{"compound": "amorphous Si₀.₈₃B₀.₁₇O₁.₁N₀.₅₄", "method": "ML-r²SCAN+rVV10", "remark": "a learned potential made the glass", "modulus of elasticity [GPa]": 106}
{"compound": "Co₄₈Fe₃₃Nb₁₃Si₆ glass", "method": "ML-r²SCAN", "remark": "a learned potential made the glass; the modulus is about 15% above a fully relaxed glass's", "modulus of elasticity [GPa]": 158}
{"compound": "amorphous TiO₂-B₂O₃-Nb₂O₅ (molar ratio 63:28.8:8.2)", "method": "ML-r²SCAN+rVV10", "remark": "a learned potential made the glass", "modulus of elasticity [GPa]": 79}
{"compound": "amorphous S₄₉Al₃₄Lu₁₇", "method": "ML-r²SCAN+rVV10", "remark": "a learned potential made the glass", "modulus of elasticity [GPa]": 74}
{"compound": "Ti₄₄Ni₃₉Mo₁₇ glass", "method": "ML-r²SCAN", "remark": "a learned potential made the glass; the modulus is about 15% above a fully relaxed glass's", "modulus of elasticity [GPa]": 116}
{"compound": "amorphous MgO-WO₃ (molar ratio 57:43)", "method": "ML-r²SCAN+rVV10", "remark": "a learned potential made the glass", "modulus of elasticity [GPa]": 70}
{"compound": "amorphous Al59Ta35Ti6 oxide", "method": "ML-r²SCAN+rVV10", "remark": "a learned potential made the glass", "modulus of elasticity [GPa]": 125}
{"compound": "amorphous Nb₂O₅-SiO₂ (molar ratio 96.1:3.9)", "method": "ML-r²SCAN+rVV10", "remark": "a learned potential made the glass", "modulus of elasticity [GPa]": 63}